Estimated by a model fitted to DFT

Compound; Space group; System; Functional; Result
4H-SiC; P63mc; complex of aluminum replacing a silicon atom and a Ti_C substitution; ML-estimated HSE06; pair binding energy at total charge +1 1.52 eV
polar orthorhombic HfO2; -; Lu substituting for Hf paired with a N interstitial; surrogate HSE06; binding energy for all-neutral constituents 2.36 eV